Neural-network predictions for real and hypothetical materials (not calculations).

When Ti3Ru on amorphous HfO2 with 4.5 O/nm² between them is calculated with ML-DFT (r2SCAN) (remark: a learned potential made the glass; this method failed a lab check), the effective workfunction Φ_eff is 3.68 eV.

When R-3m KSmS2(0001) on Fd-3m Si(110), fit 3 is calculated with ML-r²SCAN+rVV10 with HSE06 band edges (remark: 4f levels left out), the valence band offset (KSmS2 relative to Si) is 0.08 eV.